C18H14ClNO4 (P-1) by ML-r2SCAN+rVV10 → conduction-band effective mass 9.2 m_e
Li14Mn2S9 (P-3) by ML-DFT-r2SCAN → conduction-band effective mass 1.67 m_e
Sr17Ta10Se42 (C2) by ML-r2SCAN+rVV10 → conduction-band effective mass 2.41 m_e
CsNaWF6 (P-31c) by ML-r2SCAN+U+rVV10 → conduction-band effective mass 34 m_e
Si10I8O2 (P2_1) by ML-r2SCAN+rVV10 → conduction-band effective mass 0.69 m_e
Gd2BeSiO6 (R-3) by ML-DFT-r2SCAN → conduction-band effective mass 10.1 m_e
LaAl2NiBi2O10 (Pna2_1) by ML-r2SCAN+U → conduction-band effective mass 1.38 m_e
HoSeCl (R-3m) by ML-r2SCAN+rVV10 → conduction-band effective mass 0.79 m_e
Zn3Ni2Mn4O12 (C2/c) by ML-r2SCAN+U → conduction-band effective mass 1.17 m_e
rubidium magnesium phosphate (Cmcm) by ML-DFT-r2SCAN → conduction-band effective mass 0.46 m_e
Ca2GdRuO6 (Pc) by ML-DFT-r2SCAN → conduction-band effective mass 5.2 m_e
Hg2CdTe2S (Cmc2_1) by ML-r2SCAN+rVV10 → conduction-band effective mass 0.053 m_e
Ba2LuWO6 (I4/mmm) by ML-r2SCAN+U → conduction-band effective mass 0.87 m_e
K3PaSn2S6 (C2/m) by ML-r2SCAN+rVV10 → conduction-band effective mass 21.5 m_e
H27C21BrO5 (P-1) by ML-DFT-r2SCAN → conduction-band effective mass 14.1 m_e
BaCeAs2 (R-3m) by ML-r2SCAN+rVV10 → conduction-band effective mass 22.0 m_e
InSnSe3 (P-31m) by ML-DFT-r2SCAN → conduction-band effective mass 0.152 m_e
FrSrAlBr6 (P-31c) by ML-r2SCAN+rVV10 → conduction-band effective mass 0.45 m_e
Hf4NiH20C18O6 (Fdd2) by ML-r2SCAN+rVV10 → conduction-band effective mass 5.4 m_e
Y2As4O9 (P-1) by ML-DFT-r2SCAN → conduction-band effective mass 1.92 m_e
Hf4VGa3F12 (P-3m1) by ML-r2SCAN+U → conduction-band effective mass 0.92 m_e
TlAlHf2O7 (Cmcm) by ML-HSE06 with spin-orbit coupling where it matters, over all directions → conduction-band effective mass 0.45 m_e
YBiOS2 (P4/nmm) by ML-r2SCAN+rVV10 → conduction-band effective mass 0.192 m_e
C22H26Cd2N8O18 (P-1) by ML-r2SCAN+rVV10 → conduction-band effective mass 11.8 m_e
Fr3IrH6 (P-43m) by ML-DFT-r2SCAN → conduction-band effective mass 0.55 m_e
ZnInGa2As3Te (Pc) by ML-r2SCAN+rVV10 → conduction-band effective mass 0.065 m_e
rubidium germanium bromide (R3m) by ML-r2SCAN+rVV10 → conduction-band effective mass 0.29 m_e
Zr2FePdAs2 (I-42d) by ML-DFT-r2SCAN → conduction-band effective mass 1.29 m_e
C30H30N8O6 (P-1) by ML-r2SCAN+rVV10 → conduction-band effective mass 8.6 m_e
BeSiP2 (I-42d) by ML-r2SCAN, over all directions → conduction-band effective mass 0.35 m_e
Cs2AgAs (Cmcm) by ML-r2SCAN+rVV10 → conduction-band effective mass 0.39 m_e
Mg5Te2S3 (Pnma) by ML-r2SCAN+rVV10 → conduction-band effective mass 0.35 m_e